ML-r2SCAN+U shifted to the HSE06 gap predicts that BiMg2GaO6 (R3) has a refractive index at 589 nm (along c) of 2.16. ML-r2SCAN+rVV10 predicts that ScSnSe (Pnma, #62) has a universal anisotropy index of 0.90. ML-DFT-r2SCAN gives SrY3Zn8 (P3m1, #156) an interband ε2 (0.75 eV) of 64. ML-DFT-r2SCAN predicts that CaCoPt5P (P4/mmm, #123) has a largest atomic moment of 2.18 μB. ML-DFT-r2SCAN gives Cu2RuPt3Co4 (P-1, #2) a predicted band gap with spin-orbit coupling of 0.00 eV. ML-DFT-r2SCAN gives Hf2Cd3Cu (R-3m) a hydrostatic bulk modulus of 107 GPa. ML-DFT-r2SCAN gives ZrPd8In7 (Pm-3m, #221) a formation energy with spin-orbit coupling of -0.58 eV/atom. ML-r2SCAN+rVV10 gives amorphous Sn73Si21Zn3In3 oxide (remark: a learned potential made the glass) a mean bond length of 1.996 Å. ML-r2SCAN with HSE06 band edges gives Nb substituting for Zr (NbZr) in baghdadite (Ca3ZrSi2O9) (remark: further charges may be stable) a transition level below conduction band (0/-1) of 1.29 eV. ML-r2SCAN+rVV10 predicts that CsPaAs2 (R-3m, #166) has a predicted least direct gap with spin-orbit coupling of 1.23 eV. ML-r2SCAN+rVV10 predicts that Y2CdSe4 (Fd-3m, #227) (T/K = 300) has a median free path (heat carriers) of 97 nm. ML-DFT-r2SCAN gives Hf2Zn9Fe3Sb4 (R3, #146) an interband ε2 (1.5 eV) of 27.5. ML-r2SCAN+rVV10 with HSE06 band edges gives a Se antisite on the Sr site (SeSr) in ordered SrTe0.5Se0.5 (I-42d, #122) (at the defect's most favorable μ limit) (remark: further charges may be stable) a formation energy with Fermi level at valence band top (charge -1) of 3.55 eV. ML-DFT-r2SCAN gives CaCr5Se8 (F-43m) a vibrational free energy (50 K) of 29.6 meV/atom. ML-DFT-HSE06 predicts that caesium metaphosphate (Pbcm, #57) has a density of 3.47 g/cm³. ML-r2SCAN+U predicts that NaCeIn2Br6 (R3) has a predicted least direct gap of 2.23 eV. ML-r2SCAN+U shifted to the HSE06 gap gives Li3MoO4 (Pmmn, #59) a refractive index at 589 nm of 2.14. ML-r2SCAN+U predicts that Mg2Al4VFe8O22 (I-4) has a distance to the next valence band of its spin of 0.383 eV. ML-DFT-r2SCAN predicts that Y5IrSn3 (P6_3/mcm, #193) has a reflectance (633 nm) of 47.7 %. ML-DFT-r2SCAN gives Sr3La3Al4Pd4 (Imm2) a states at Fermi level of 0.63 per eV per atom. ML-r2SCAN+U predicts that MgFeInTiO6 (Pmn21) has a magnetic moment of 0.000 μB/atom. ML-r2SCAN+SOC gives Rb2Mg5B4N8 (C2/c, #15) a valence spin splitting of 0.00 meV. ML-DFT-r2SCAN predicts that LuSn6O8 (Fm-3m) has an elastic constant (C12) of 40 GPa. ML-r2SCAN+rVV10 gives wurtz-stannite Cu2ZnSiS4(110) covered by cubic SrSe(100) an interface dipole of -0.94 eV.